Surrogate-model predictions for possibly hypothetical materials (not calculations)

We ran ML-r²SCAN on a-W36Ir29Fe25Nb10 (at.%) (remark: a learned potential made the glass; the modulus is about 15% above a fully relaxed glass's) and found that its Young's modulus is 183 GPa.

When a Ti2Cu3/BP (001) Schottky junction is calculated with ML-r²SCAN with HSE06 band edges (remark: this method failed a lab check), the electron barrier is 0.9 eV.